Surrogate-model predictions

| crystal | functional | remark | interfacial work of separation [J m-2] |
|---|---|---|---|
| Cu(100) on a CsICl2(11-20) substrate | surrogate r²SCAN+rVV10 | this method failed a lab check: work of separation | 1.39 |
| F-43m GaP(110) on Pnma GdScO3(110) | surrogate r²SCAN+rVV10 | - | 0.99 |
| ScGe2(021) on a Ni3Se2(01-12) substrate | surrogate r²SCAN+rVV10 | - | 1.94 |
| LaOS(110) on a CdCN2(11-20) substrate | surrogate r²SCAN+rVV10 | - | 0.8 |